Pd₅In₃ contact to CdZnTe₂(110) by ML-r²SCAN -> interface energy E_int 0.7 J m-2
Ni5Ga3 on Si(001), with segregated Ir by ML-r²SCAN -> interface energy E_int 0.2 J m-2